formula & symmetry & case & theory & remark & result \\
\hline
hexagonal beryllium telluride & P6_3mc & Pb-for-Be substitution, in the growth that favours it most & ML-r2SCAN with HSE06 band edges & further charges may be stable & formation energy with Fermi level in mid gap 1.79 eV \\
tetragonal LiAl2AsS2 & I-4m2 & Te-for-As substitution & an ML model of the study of a defect (r2SCAN+rVV10, against HSE06's band edges) & further charges may be stable & defect's formation energy in mid-gap, under the growth that favours it 0.20 eV \\